ML-r2SCAN gives a neutral Ca vacancy in RhNi2Ca4C5 in C2/m, No. 12 (Ca-rich) a defect formation energy of 2.90 eV.

ML-r2SCAN gives a neutral N vacancy in Ti3Mg3Hf18N4 in P1, No. 1 (N-rich) a defect formation energy of 4.05 eV.

ML-r2SCANh gives a neutral Te vacancy in Tb2SbTe in I4_1/amd, No. 141 (Te-rich) a defect formation energy of 4.32 eV.

ML-r2SCAN predicts that a neutral N vacancy in Ta6MoN7 in P-62m (N-rich) has a defect formation energy of 2.57 eV.

ML-r2SCAN gives a neutral Se vacancy in Ta3BaSe3 in P6_3/m, No. 176 (Se-rich) a defect formation energy of 4.07 eV.

ML-r2SCAN predicts that a neutral Ge vacancy in Mg4Ru7Ge6 in Im-3m (Ge-rich) has a defect formation energy of 2.91 eV.

ML-r2SCAN predicts that a neutral Ag vacancy in Sn8Ag3Y3 in Pmmm, No. 47 (Ag-rich) has a defect formation energy of 0.25 eV.

ML-r2SCAN predicts that a neutral Zn vacancy in Zn2O in Pn-3m, No. 224 (Zn-rich) has a defect formation energy of 0.38 eV.